- Hf2AlN (space group R3m), aluminum–hafnium anti-site defect pair, charge: 0: ML-r2SCAN site-exchange energy for two neighboring atoms 3.1 eV
- BiCuP2Se6 (space group P-31c): ML-G0W0 with spin-orbit coupling estimated energy band gap 1.2 eV
- amorphous Si0.57B0.29Ge0.14O1.86: ML-r2SCAN with HSE06's shift (remark: a learned potential made the glass; this method failed a lab check) estimated band gap energy by the Tauc method 6.6 eV
- W2Be3Si (space group Cmcm), (001)-oriented surface: ML-r2SCAN workfunction 4.7 eV
- CrZr6Cl12 (space group R-3): ML-r2SCAN+rVV10 me* 7 m0
- In2MoO6 (space group Cmm2): ML-r2SCAN estimated energy band gap 1.7 eV
- AgInSe2 (space group I-42d), V on In's site, in the growth that favours it most: ML-r2SCAN+rVV10 with HSE06 band edges (remark: further charges may be stable) formation energy (EF = Eg/2) 0.7 eV
- amorphous Si0.57Ta0.26La0.09Mg0.08O2: an ML model of a learned potential density 4.1 g/cm^3
- junction between GaAs1−xPx (x = 0.75) and InAs1−xPx (x = 0.4375), (110) orientation, at the in-plane lattice constant of InP: ML-HSE06 + spin-orbit coupling (remark: this method failed a lab check) conduction band offset of InAs0.5625P0.4375 with respect to GaAs0.25P0.75 -0.1 eV
- Pd(111) coating on TiAl-terminated Ti3AlC(001) (antiperovskite type): ML-r2SCAN+rVV10 (remark: this method failed a lab check) ideal work of separation (W_sep) 4.6 J m⁻²
- ZnRh2O4 (space group P2/c): ML-r2SCAN hole effective mass 4 m0
- orthorhombic CoAsS(120) on top of monoclinic AlNbO4(20-1): ML-r2SCAN+rVV10 with HSE06 band edges valence band offset of CoAsS with respect to AlNbO4 1.1 eV
- amorphous Si0.74Sr0.26O1.74: ML-r2SCAN with HSE06's shift (remark: a learned potential made the glass; this method failed a lab check) estimated band gap energy by the Tauc method 6.4 eV
- BaBi3Ti4 (space group P4/mmm): ML-r2SCAN modulus of rigidity (G) 25 GPa
- Bi4MnS7 (space group C2/m), bismuth diffusion via vacancies, ion charge: 1, path: the easiest: ML-r2SCAN on a learned potential's paths migration barrier 1.1 eV
- amorphous Ge0.49S0.33As0.18: ML-r2SCAN+rVV10 (remark: a learned potential made the glass) ΔEf -0.1 eV/atom
- amorphous SiO2/HfO2 interface with 10.9×10¹⁴ strontium atoms per cm² added as an oxide layer: ML-r2SCAN (remark: a learned potential made the glass; this method failed a lab check; the HfO2 is largely crystalline) threshold voltage shift -1.15 V
- Y3GaS6 (space group Cmc21), Mg_Y center: ML-DD-RSH-CAM (remark: further charges may be stable) (-/0) acceptor level above the valence band 0.7 eV
- BiSiTe3 (space group R-3), I_Te center: ML-r2SCAN+rVV10 with HSE06 band edges (remark: further charges may be stable) (0/+) donor level above the valence band 1.1 eV
- Au4Pt3Ge2 (space group P-1): ML-r2SCAN plasma frequency 4.9 eV
- K3Sc2BiO6 (space group C2/m): ML-r2SCAN me* 1.6 m0
- R-3m Sr2NBr(10-11) on F-43m TiPtGe(110): ML-r2SCAN+rVV10 with HSE06 band edges valence band offset of Sr2NBr with respect to TiPtGe -1.2 eV
- junction between Zn0.5Cd0.5Se0.9375Te0.0625 and Al0.9375Ga0.0625As0.1875Sb0.8125, (001) orientation, at the in-plane lattice constant of InP: ML-HSE06 + spin-orbit coupling (remark: this method failed a lab check) conduction band offset of Al0.9375Ga0.0625As0.1875Sb0.8125 with respect to Zn0.5Cd0.5Se0.9375Te0.0625 0.8 eV
- amorphous SiO2/HfO2 interface modified by an oxide layer of 75 at.% Sm and 25 at.% Lu on a cation basis: ML-r2SCAN (remark: a learned potential made the glass; this method failed a lab check; the HfO2 is largely crystalline) threshold voltage shift -0.43 V
- CoGa3–Si(100) interface: ML-r2SCAN with HSE06 band edges (remark: this method failed a lab check) ΦBn 0.5 eV
- M-fergusonite PrNbO4(22-1) on top of cubic InSb(100): ML-r2SCAN+rVV10 with HSE06 band edges (remark: 4f levels left out) valence band offset of PrNbO4 with respect to InSb -4.0 eV
- MnAg4SiB2 (space group I4/mcm), (001)-oriented surface: ML-RPBE DFT (RPBE) adsorption energy for H* 0.2 eV
- tetragonal GeO2(110) on top of rhombohedral RbTmS2(10-14): ML-r2SCAN+rVV10 with HSE06 band edges (remark: 4f levels left out) valence band offset of GeO2 with respect to RbTmS2 -2.4 eV
- Sc2C (space group P-3m1), (0001)-oriented surface: ML-r2SCAN workfunction 4.0 eV
- Sc2Cu3Al (space group P4/mmm): ML-r2SCAN plasma frequency 4.7 eV
- K2SrP4O12 (space group I-4), Li on Sr's site: ML-HSE06 (remark: further charges may be stable) (-/0) acceptor level above the valence band 0.9 eV
- amorphous Si0.6La0.33Ti0.07O1.84: ML-r2SCAN+rVV10 (remark: a learned potential made the glass) ΔEf -3.3 eV/atom